The following values are all machine-learning estimates of the named functional's results, rather than calculations or measurements. Some random noise has been added.

Estimated DFT-HSE06 association energy (positive means attraction) for neutral pair from neutral constituents for nickel in an interstitial position neighboring nickel in an interstitial position in α-Ge: 1.0 eV.
We consider nickel in an interstitial position next to substitutional ruthenium on the germanium site in zinc-blende SiGe (an ordered alloy), for which the estimated DFT-HSE06 binding energy (positive if they attract) (between neutral defects) is 1.5 eV.
The binding energy (positive if they attract) (between neutral defects) that estimated DFT-HSE06 assigns to the iron interstitial adjacent to iron at the germanium position (Fe_{i}–Fe_{Ge}) in zincblende SiGe (#216, chemically ordered alloy) is 1.6 eV.
The estimated DFT-HSE06 functional places the interstitial binding energy (relative to the existing neutral cluster and a distant neutral interstitial, positive if bound) for an interstitial iron atom trapped by the vacancy-dopant cluster Be3V in diamond-cubic Ge (Fd-3m) at 1.9 eV.
